Predictions of a model fitted to DFT for known or invented materials.

ML-HSE06 hybrid DFT gives AsP (P2₁/m, no. 11) a predicted band-gap energy of 0.08 eV.